Machine-learning estimates, not calculations

diamond-cubic Ge (Fd-3m), K_{i} migration, q=+1 by ML-estimated HSE06 => migration barrier 1.38 eV
wurtzite ZnO, interstitial Li atom next to an Al-for-Zn substitution (Li_{i}–Al_{Zn}) by estimated HSE06 => binding energy (positive if they attract) (between neutral defects) -0.59 eV
HfO2 (Pca21), N on O's site next to interstitial Co by ML-estimated HSE06 => binding energy (positive if they attract) (between neutral defects) 3.06 eV
wurtzite GaN (P63mc), Si on Ga's site next to Sr on Ga's site by surrogate HSE06 => binding energy (positive if they attract) (Si_Ga(+1) + Sr_Ga(0) → Si_Ga–Sr_Ga(+1)) 0.45 eV
Si2N2O (Cmc2_1), interstitial Be atom next to a Mn-for-Si substitution (Be_{i}–Mn_{Si}) by ML-estimated HSE06 (remark: shallow levels aren't counted) => transition level above valence band (+2/+1) 0.43 eV
diamond cubic Si (Fd-3m), substitutional In dopant next to a substitutional Ag dopant (In_{Si}–Ag_{Si}) by ML-predicted HSE06 => binding energy (positive if they attract) (Ag_Si(+1) + In_Si(0) → Ag_Si–In_Si(+1)) 1.41 eV
β-Ga2O3 (C2/m), interstitial Li atom next to a Mn-for-Ga substitution (Li_{i}–Mn_{Ga}) by ML-estimated HSE06 => binding energy (positive if they attract) (between neutral defects) 2.01 eV
monoclinic ZrO2 (P21/c), Mn on Zr's site next to Si on Zr's site by ML-HSE06 => binding energy (positive if they attract) (between neutral defects) 0.32 eV
Al2O3 (R-3c), Mo migration by the interstitial mechanism, corundum, charge 0 by ML-r2SCAN => migration barrier 2.74 eV
zincblende GaAs, interstitial O atom next to a Ti-for-Ga substitution (O_{i}–Ti_{Ga}) by ML-estimated HSE06 => binding energy (positive if they attract) (Ti_Ga(+1) + O_i(0) → Ti_Ga–O_i(+1)) 0.37 eV
low quartz (SiO2), interstitial H atom next to a missing O atom (H_{i}–V_{O}) by ML-HSE06 => binding energy (positive if they attract) (Fermi level at mid-gap) 0.99 eV
2H-MoS2, interstitial Li atom next to a B-for-Mo substitution (Li_{i}–B_{Mo}) by ML-HSE06 => binding energy (positive if they attract) (B_Mo(-2) + Li_i(+1) → B_Mo–Li_i(-1)) 1.3 eV